Estimates, from a fitted model

Columns: ML-estimated bandgap [eV]; ML-estimated fusion temperature [K]; ML-estimated bulk modulus [gigapascals]; ML-estimated Debye temperature [K]; ML-estimated atomic volume Ω [Å³ per atom]
BaAg2Ge0.9Sn0.1Se4: 1.53 1129 38.5 170 26.6
Sr1.5Ca0.5RbReO6 (Fm-3m): 2.43 1683 87 334 14.86
Cs2MnGe2S6: 2.68 1039 21.9 187 28.6
KCdSb (potassium cadmium antimonide): 0.33 1027 25.2 180 31.9
Sr2TiIrS6 (strontium titanium iridium sulfide): 0.70 1526 74 281 20.9
K0.8Cs0.2F (potassium cesium fluoride): 10.15 1068 30.4 281 20.6
Pb0.75Sr0.25Se (lead strontium selenide): 0.84 1366 49.9 184 29.2
CsSm0.97La0.03ZnTe3: 1.74 1368 20.2 148 36.4
H4Si (P212121): 9.54 102 3.18 218 13.87
Tl6Ga4Sn4Ge6Se25: 1.64 830 24.3 165 27.9
Mn(BiO3)2: 1.26 1276 99 321 12.61
SnAs2H6O10: 4.64 737 32.7 347 10.66
CoSb3O8 (P21/c): 2.02 1675 181 526 11.23
Rb3Ta2PO11: 4.13 1376 65 302 16.34
Na2ZnSnSe4 (sodium zinc tin selenide): 2.05 1017 25.6 189 25.5
RbNa2PS4: 3.67 965 22.4 231 24.9
ZnPH6NO5: 5.79 672 32.2 386 9.26
NaBiS1.94O0.06: 0.98 1065 39.3 231 23.7
KIn2CdCr3S9: 1.43 1378 63 270 20.9
Zn0.986Te0.755Sb0.2538As0.0052: 1.59 1348 51 235 28.0
GdCd4Fe3O10 (gadolinium cadmium iron oxide): 2.14 1531 164 390 12.27
In3Se7 (indium selenide): 1.58 932 24.4 174 27.4
WTe0.06S1.94: 1.96 1647 58 252 18.08
CaS0.7Te0.3: 3.85 2306 55 349 25.7